Approximate values from a learned model for real and hypothetical materials:

ML-r2SCAN+rVV10 with HSE06 band edges run on tetragonal AgAlO₂ (110) covered by cubic Ca₃BiN (110) finished: conduction band step from AgAlO₂ to Ca₃BiN = 0.56 eV
ML-r2SCAN+rVV10 with HSE06 band edges run on cubic BaSnO₃ (100) covered by cubic InP (110), fit 3 finished: conduction band step from BaSnO₃ to InP = 0.70 eV